Surrogate-model predictions

Formula  Theory  Remark  Work of interfacial separation [J/m2]
Fm-3m Ir(111) on Pnma SrCaSi(001)  surrogate r²SCAN+rVV10  this method failed a lab check: work of separation  3.3